# Output of a DFT surrogate for possibly hypothetical materials

## In0.125Al0.875As0.25Sb0.75/Ga0.375Al0.625Sb heterostructure grown on In0.555Ga0.445As(001)
ML-HSE06 with spin–orbit coupling results
remark: this method failed a lab check
conduction-band offset (Al0.625Ga0.375Sb minus In0.125Al0.875As0.25Sb0.75): 0.02 eV

## Ga3Mg metallic glass
ML-DFT (r2SCAN) results
remark: a learned potential made the glass; the modulus is about 15% above a fully relaxed glass's
elastic modulus: 57 GPa

## ZnBeS2 (space group #160), substitutional As impurity at the S site
an ML model of the study of a defect (r²SCAN, against HSE06's band edges, with one trapped carrier's self-interaction removed) results
remark: further charges may be stable
E_form (mid-gap Fermi level, growth conditions favoring the defect): 0.59 eV

## Sc8Fe2B (space group C2/m)
ML-DFT (r2SCAN) results
estimated energy band gap: 0.00 eV

## Sr7Ca3Al11Zn6 (space group P-3m1), (0001) surface
ML-DFT (r2SCAN) results
O adsorption energy (r2SCAN): -2.02 eV

## interface between Nb6C5 and BAs(001)
ML-r²SCAN with HSE06 band edges results
remark: this method failed a lab check
Schottky barrier Φ_n: 1.17 eV

## amorphous Mg50La41Sc9 oxide
ML-DFT (r2SCAN) results
remark: a learned potential made the glass
estimated electronic gap counting tail states: 3.68 eV

## Na3ScO3 (0001) surface (space group #176)
ML-DFT (r2SCAN) results
VBM depth below vacuum: 4.61 eV

## B2P2O7F2 (space group #148)
ML-DFT (r2SCAN) results
static ε_r: 4.18

## Hf3Ir3N (311) surface (space group #227)
ML-DFT (PBEsol) results
surface energy: 2.58 J/m2

## Pd(001)/Ti-terminated Ti3SiC2(0001) interface
ML-r²SCAN+rVV10 results
remark: this method failed a lab check
work of separation: 5.77 J/m2

## La2Ir4As3P (space group #115)
ML-DFT (r2SCAN) results
modulus of elasticity in shear: 70 GPa